Approximate values: calculated results with some random noise added.

For orthorhombic BaTiO3(100) covered by AlInAs2(100) [zincblende (110)], the approximate r2SCAN+rVV10 with HSE06 band edges valence offset (film less substrate) is 2.70 eV.
If you need the valence offset (film less substrate) for In6S7(001) covered by Sr2NI(10-14), approximate r2SCAN+rVV10 with HSE06 band edges gives -0.35 eV.
What does approximate r2SCAN+rVV10 with HSE06 band edges give for the valence offset (film less substrate) of SrY2O4(001) covered by Si(111)? about 2.34 eV.
[approximate r2SCAN+rVV10 with HSE06 band edges] The valence offset (film less substrate) for Immm RbO(001) on P-4m2 InGaAs2(100) [zincblende (110)] is 0.3 eV.
The approximate r2SCAN+rVV10 with HSE06 band edges data give the valence offset (film less substrate) for FeSe2(001) covered by Ca3V2O8(100) as -2.91 eV.
The approximate r2SCAN+rVV10 with HSE06 band edges prediction for the valence offset (film less substrate) of CaMoO4(112) covered by RbNdSe2(0001) (remark: 4f levels left out) is 3.95 eV.
Density functional theory with approximate r2SCAN+rVV10 with HSE06 band edges puts the valence offset (film less substrate) for tetragonal BaTiO3(110) covered by Li2CN2(101) at about 0.62 eV.
The valence offset (film less substrate) that approximate r2SCAN+rVV10 with HSE06 band edges assigns to TiO2(110) [P42/mnm] covered by CuScS2(11-20) is 2.4 eV.
Approximate r2SCAN+rVV10 with HSE06 band edges predicts the valence offset (film less substrate) for Cu3TaSe4(110) covered by RuSb2(110) to be 0.32 eV.
The approximate r2SCAN+rVV10 with HSE06 band edges value of the valence offset (film less substrate) for Cm AlGa3N4(010) [wurtzite (11-20)] on Pna21 MgGeN2(010) is about 0.5 eV.
The approximate r2SCAN+rVV10 with HSE06 band edges valence offset (film less substrate) for CdZnTe2(100) [zincblende (110)] covered by RuSi(100) is 0.22 eV.
The table lists the approximate r2SCAN+rVV10 with HSE06 band edges valence offset (film less substrate) for K2HgO2(110) covered by InSe(0001) [P63/mmc] as about -0.9 eV.
If approximate r2SCAN+rVV10 with HSE06 band edges is used for CaIn2P2(10-10) covered by InGaP2(100) [zincblende (110)], the resulting valence offset (film less substrate) is about -1.21 eV.
For reference, the approximate r2SCAN+rVV10 with HSE06 band edges valence offset (film less substrate) for InAs(110) covered by AlAs(100) is -0.80 eV.
The entry for MgTiO3(01-12) covered by GdNbO4(010) (remark: 4f levels left out) records the approximate r2SCAN+rVV10 with HSE06 band edges valence offset (film less substrate) as -0.6 eV.
Evaluating the valence offset (film less substrate) for BaSnF6(10-10) covered by ferroelectric orthorhombic ZrO2(100) with approximate r2SCAN+rVV10 with HSE06 band edges gives 3.12 eV.
For GeS(100) covered by SnO2(110), the valence offset (film less substrate) expected from approximate r2SCAN+rVV10 with HSE06 band edges is -2.71 eV.
